| compound | symmetry | system | method | remark | result |
|---|---|---|---|---|---|
| Ra2Sb2O7 | P-1 | - | ML-r2SCAN | - | static dielectric constant 11.2 |
| ScRuIr<sub>2</sub>B | P4/mmm | - | ML-r2SCAN | - | ω<sub>p</sub> 4.17 eV |
| VRh2Pt | I-4m2 | - | ML-r2SCAN | - | bulk modulus B 274 GPa |
| Co<sub>2</sub>Ge | Pnnm | (010)-oriented surface | an ML model of the study of adsorption in HSE06 (starting from r²SCAN's structures) | - | E<sub>ads</sub>(H) from HSE06 -0.54 eV |
| NbN/SiGe (001) Schottky junction | - | - | ML-r²SCAN with HSE06 band edges | this method failed a lab check | n-SBH 0.86 eV |
| interface of β-Ga<sub>2</sub>O<sub>3</sub> with β-AlInO<sub>3</sub>, (001) orientation, at the in-plane lattice constant of β-Ga<sub>2</sub>O<sub>3</sub> | - | - | an ML model of a dielectric-dependent hybrid with spin–orbit coupling | this method failed a lab check | conduction-band offset (β-AlInO<sub>3</sub> minus β-Ga<sub>2</sub>O<sub>3</sub>) 0.14 eV |
| Ni<sub>2</sub>Ga<sub>3</sub>/InGaP<sub>2</sub> (001) Schottky junction | - | - | ML-r²SCAN with HSE06 band edges | this method failed a lab check | n-SBH 0.86 eV |
| TaVB | P3m1 | (0001)-oriented surface | ML-RPBE | - | adsorption energy of atomic chlorine at the GGA-RPBE level -2.37 eV |